Estimates from a network trained on simulations for real and hypothetical materials (not calculations).

With ML-r²SCAN+rVV10, we obtain for orthorhombic YAlO3(110)/orthorhombic Pd3B(110) (remark: this method failed a lab check) a W_sep of 1.77 J m-2. Calculations on P63/mmc Cr2AlC(0001) on Fm-3m Rh(100) with ML-r²SCAN+rVV10 (remark: this method failed a lab check) yield a W_sep of 6.16 J m-2.